Estimates, from a fitted model

Columns: ML-estimated bandgap [electron volts]; ML-estimated thermal conductivity κ [W/(m K)]; ML-estimated atomic volume [Å³]
Mn₂DyO₁₁Sb: 1.85 2.58 15.02
K₂TaCs₀.₇₅Cu₀.₂₅Se₄: 2.27 0.57 33.2
P3̄1m AlSi₀.₉₉Sn₀.₀₁Te₃: 1.44 1.18 29.2
Li0.04Zn0.96Ge1.1Ga0.9N3: 3.11 15.6 11.59
Cs₂AgBiBr₁.₂₇I₄.₇₃: 1.99 0.283 41.9
Ga₂Se₀.₃₅Te₂.₆₅: 1.16 1.74 30.3
Mn₃Rb₂S₄: 2.59 1.69 24.9
ZnS0.9Se0.1: 3.36 7.9 20.0
Fm-3m Hg6PtO8: 1.63 1.96 14.93
I4/mmm Sr0.1Pb0.9F4: 4.08 1.43 15.11
R3̄ SrTi₀.₂Sn₀.₈O₃: 3.96 2.77 12.90
Sr₂.₁₂Zn₀.₈₈O₄: 3.28 1.83 14.43
CrCs₃O₃: 2.14 0.81 25.1
diyttrium triselenide: 2.22 2.59 27.8
KEr2Ag3Se5: 1.79 0.70 24.8
rhodium bromide: 1.50 1.96 25.5